## Zr2Cu contact on AlGaN2(000-1)
ML-r2SCAN with HSE06 band edges results
remark: this method failed a lab check
n-type barrier height: 0.99 eV

## ScIn3 on Ge(110)
ML-r2SCAN with HSE06 band edges results
remark: this method failed a lab check
n-type barrier height: 0.45 eV

## GdB2 on ZnO(0001)
ML-r2SCAN with HSE06 band edges results
remark: this method failed a lab check; 4f levels left out
n-type barrier height: -0.45 eV

## Ti5Sn3 contact on AlP(110)
ML-r2SCAN with HSE06 band edges results
remark: this method failed a lab check
n-type barrier height: 0.55 eV

## TiB2 contact on Si(001), with interfacial P
ML-r2SCAN with HSE06 band edges results
remark: this method failed a lab check
n-type barrier height: 0.39 eV

## NbSn2 contact on GaN(0001)
ML-r2SCAN with HSE06 band edges results
remark: this method failed a lab check
n-type barrier height: 0.59 eV

## TaTe2 on CdZnTe2(001)
ML-r2SCAN with HSE06 band edges results
remark: this method failed a lab check
n-type barrier height: 1.06 eV

## BaSi contact on 3C-SiC(001)
ML-r2SCAN with HSE06 band edges results
remark: this method failed a lab check
n-type barrier height: 0.41 eV

## VNi2Ga contact on Si(111), with interfacial Ge
ML-r2SCAN with HSE06 band edges results
remark: this method failed a lab check
n-type barrier height: 0.43 eV

## ScSn2 contact on AlGaAs2(001)
ML-r2SCAN with HSE06 band edges results
remark: this method failed a lab check
n-type barrier height: 0.56 eV

## Ti3Au contact on Si(111), with interfacial F
ML-r2SCAN with HSE06 band edges results
remark: this method failed a lab check
n-type barrier height: 0.31 eV

## V2AlC contact on Ge(001)
ML-r2SCAN with HSE06 band edges results
remark: this method failed a lab check
n-type barrier height: 0.52 eV